## rhombohedral Fe$_{2}$O$_{3}$ (01$\bar{1}$2) covered by monoclinic Cu$_{6}$Sn$_{5}$ (001)
ML-r2SCAN+rVV10 with HSE06 band edges results
remark: this method failed a lab check
Schottky barrier height for electrons: 1.12 eV

## I4/mcm Ta2B(001) on Fd-3m Ge(111)
ML-r2SCAN+rVV10 with HSE06 band edges results
remark: this method failed a lab check
Schottky barrier height for electrons: 0.59 eV

## P6/mmm MgB2(0001) on P-4m2 Si3Ge(110) [diamond structure (100)], fit 4
ML-r2SCAN+rVV10 with HSE06 band edges results
remark: this method failed a lab check
Schottky barrier height for electrons: 0.33 eV

## half-Heusler ThNiSn (110) covered by tetragonal NbAs (101)
ML-r2SCAN+rVV10 with HSE06 band edges results
remark: this method failed a lab check
Schottky barrier height for electrons: -0.09 eV